Rough figures, taken from calculations and perturbed at random

1. monoclinic HfO2, empty O lattice site directly beside the Sr-on-Hf substitution: approximate HSE06 binding energy (positive if they attract) (Sr_Hf(-2) + v_O(+2) → Sr_Hf–v_O(0)) 2.57 eV